A machine-learned model estimated all of the following values to approximate the stated functional; they are not calculations or measurements. Some random noise has been added.

In the case of the Ni3Sn4 (relaxed from COD 2106093)/Si(111) interface with the As_Si substitutional defect (remark: an idealized interface), the segregation energy (best interface site versus semiconductor bulk, negative values favour pile-up) from surrogate r2SCAN is about -0.9 eV.
With surrogate r2SCAN, the best-site segregation energy (interface minus semiconductor interior) for an interface between amorphous Hf0.9Si0.1O1.45N0.36 and SiGe(001) containing a single Ga atom replacing Si (remark: an idealized interface; a learned potential made the glass) is 0.5 eV.
Based on surrogate HSE06, the pair binding energy for substitutional F on the O site directly beside an interstitial Zr atom in fluorite CeO2 (remark: all defects neutral) is estimated at 0.5 eV.
In the surrogate HSE06 description of the Mn interstitial next to a single Ge atom replacing Zn in ZnS (F-43m) (remark: all defects neutral), the defect-pair binding energy is 2.1 eV.
The surrogate HSE06 value of the defect-pair binding energy for substitutional N on the O site as a nearest neighbour of the Co interstitial in α-Al2O3 (remark: all defects neutral) is 5.9 eV.
System: an extra Cu atom between lattice sites with an extra Hf atom between lattice sites as its nearest neighbour in germanium (remark: all defects neutral); functional: surrogate HSE06; pairwise binding energy: 0.8 eV.
Surrogate HSE06 puts the defect-pair binding energy for one Ti atom adsorbed on the sheet adjacent to an adsorbed Co atom in monolayer MoTe2 (remark: all defects neutral) at about 1.22 eV.
The stepwise interstitial binding energy for Zr at an interstitial site bound to a vacant site bordered by four N in substitutional positions in germanium (remark: all defects neutral), according to surrogate HSE06, is 3.2 eV.
The table lists the surrogate HSE06 attachment energy (one extra neutral interstitial joining a neutral cluster, positive if bound) for the P3V complex in Ge (Fd-3m) with a single H interstitial attached as 2.04 eV.
For the N-on-Si substitution at an interface site in the Cd (hcp)/Si(110) stack (remark: an idealized interface), surrogate r2SCAN gives the segregation energy (energy change on moving the dopant from inside the semiconductor to its most stable interface site) as -1.9 eV.
Within surrogate r2SCAN+rVV10, the work of separation after relaxation for a film of Ir(111) on TiN(110) (rock salt structure) with a sheet density of 7.9e14 H atoms per cm² at the interface (remark: this method has passed no lab check, and failed one on pairs that react) comes to 2.5 J/m².
